Machine-learning estimates, not calculations

A-type lanthanum(III) oxide, N substitutional on O neighboring a C substitutional on La | ML-predicted HSE06 (remark: shallow levels aren't counted) | ε(4-/6-) − Ev 4.7 eV
4H-carborundum, Mn in an interstitial position neighboring a vacancy on the C sublattice | estimated HSE06 (remark: shallow levels aren't counted) | ε(3+/2+) − Ev 0.36 eV
alpha-Al2O3 in R-3c, Mg on Al's site next to W on Al's site | surrogate HSE06 (remark: shallow levels aren't counted) | ε(+/0) − Ev 3.86 eV
HfZrO4 in Pc, Ge on Hf's site next to Si on Hf's site, an ordered alloy | ML-estimated HSE06 (remark: shallow levels aren't counted) | ε(2+/+) − Ev 0.47 eV
elemental silicon, F in an interstitial position neighboring Cr in an interstitial position | ML-estimated HSE06 (remark: shallow levels aren't counted) | ε(2+/0) − Ev 0.24 eV
beta-trisilicon tetranitride, Be in an interstitial position neighboring an Al substitutional on Si | ML-HSE06 (remark: shallow levels aren't counted) | ε(+/-) − Ev 4.09 eV
2H-tungsten disulphide in P6_3/mmc, Cl in an interstitial position neighboring a Se substitutional on S | ML-predicted HSE06 (remark: shallow levels aren't counted) | ε(+/0) − Ev 0.86 eV
aluminium nitride, Co in an interstitial position neighboring a P substitutional on N | ML-HSE06 (remark: shallow levels aren't counted) | ε(3+/2+) − Ev 0.65 eV
germanium, Te at a substitutional site neighboring P at a substitutional site | estimated HSE06 (remark: shallow levels aren't counted) | ε(2+/+) − Ev 0.15 eV
monoclinic gallia, Se substitutional on O neighboring a Be substitutional on Ga | ML-predicted HSE06 (remark: shallow levels aren't counted) | ε(3+/+) − Ev 1.49 eV
ferroelectric orthorhombic hafnium dioxide, W substitutional on Hf neighboring a Ta substitutional on Hf | ML-estimated HSE06 (remark: shallow levels aren't counted) | ε(+/0) − Ev 4.59 eV
gallium(III) nitride, Mo substitutional on Ga neighboring a Ga-on-N antisite | ML-predicted HSE06 (remark: shallow levels aren't counted) | ε(2+/+) − Ev 1.26 eV
antiferrodistortive strontium titanium oxide, Si substitutional on Ti neighboring an I substitutional on O | ML-predicted HSE06 (remark: shallow levels aren't counted) | ε(3+/+) − Ev 0.78 eV
bixbyite In2O3 in Ia-3, Be on In's site next to Cl on O's site | estimated HSE06 (remark: shallow levels aren't counted) | ε(+/0) − Ev 0.66 eV
monoclinic ZrO2 in P21/c, Ni on Zr's site next to interstitial Be | ML-predicted HSE06 (remark: shallow levels aren't counted) | ε(+/0) − Ev 1.06 eV
2H-tungsten(IV) selenide in P6_3/mmc, Sn substitutional on W neighboring an O substitutional on Se | estimated HSE06 (remark: shallow levels aren't counted) | ε(-/2-) − Ev 0.69 eV